All results below come from a machine-learned surrogate that estimates what the named method would give; none is a calculation or measurement. Some random noise has been added.

In the ML-estimated HSE06 description of an interstitial Ti atom and interstitial Ni in adjacent positions in the polar orthorhombic HfO2 lattice (remark: all defects neutral), the pairwise binding energy is 0.8 eV.
Checked the ML-estimated HSE06 complex binding energy (sum of the two neutral formation energies minus that of the neutral pair) for a single Co interstitial trapped at the Ga vacancy in GaP and got 5.28 eV.
Next is the N-on-P substitution immediately neighbouring the Cr_Ga substitutional defect in zinc-blende GaP (remark: all defects neutral), where ML-estimated HSE06 puts the defect-pair binding energy at about 0.5 eV.
[ML-estimated HSE06] The defect-pair binding energy for the 1NN complex of the Sb_Si substitutional defect with the Pd-on-Si substitution in α-quartz SiO2 (remark: all defects neutral) is 6.7 eV.
For the binding energy (separated minus paired, all defects neutral) for zinc-blende GaAs with Re occupying one Ga site sitting right next to an extra Pd atom between lattice sites, the ML-estimated HSE06 value is 0.99 eV.
ML-estimated HSE06 | a single O vacancy in ZrO2 after capturing an interstitial O atom (remark: all defects neutral) | pair binding energy | about 7.4 eV
At the ML-estimated HSE06 level, the pair binding energy for Cl occupying one O site and S substituting for O on neighbouring sites in MgO (remark: all defects neutral) is about 0.1 eV.
ML-estimated HSE06 association energy (energy released on pairing, with all species neutral) for the Cl-on-F substitution paired with the F_i defect at nearest-neighbour distance in fluorite CaF2: -0.2 eV.
Checked the ML-estimated HSE06 neutral-pair binding energy (positive when the pair is more stable than its separate neutral parts) for monolayer MoS2 containing a single Li adatom and an extra Ni atom on the monolayer as nearest neighbours and got about 1.3 eV.
System: an extra Pd atom on the monolayer with the Sb_S substitutional defect as its nearest neighbour in monolayer WS2; functional: ML-estimated HSE06; defect binding energy (pair and separate parts all uncharged, positive means bound): 1.8 eV.
The pair stabilization energy (energy saved by combining two neutral defects into a neutral complex) that ML-estimated HSE06 assigns to the first-neighbour pair formed by a single Ag interstitial and H on the N sublattice in AlN is 4.63 eV.
For the neutral binding energy (referenced to the two isolated neutral defects, positive if pairing is favoured) of one Se atom in place of a host O atom immediately neighbouring Mo substituting for Sc in bixbyite Sc2O3, ML-estimated HSE06 yields about 0.72 eV.
For the pair stabilization energy (energy saved by combining two neutral defects into a neutral complex) for the C-on-O substitution as a nearest neighbour of substitutional N on the O site in litharge-type SnO, the ML-estimated HSE06 value is 0.3 eV.
If you need the defect-pair binding energy (all species neutral, positive for attraction) for Na substituting for Cu and one S atom in place of a host O atom on neighbouring sites in cuprite Cu2O, ML-estimated HSE06 gives -0.09 eV.
For the pair stabilization energy (energy saved by combining two neutral defects into a neutral complex) of Al2O3 (R-3c) containing the W_Al substitutional defect and an extra Ru atom between lattice sites as nearest neighbours, ML-estimated HSE06 yields 1.1 eV.
Based on ML-estimated HSE06, the binding energy for substitutional vanadium on the W site and one Co atom adsorbed on the sheet on neighbouring sites in monolayer WSe2 (remark: all defects neutral) is estimated at 1.81 eV.
The binding energy (separated minus paired, all defects neutral) that ML-estimated HSE06 assigns to the nearest-neighbour configuration of an interstitial Mo atom and As occupying one O site in HfO2 (Pca21) is about 4.4 eV.
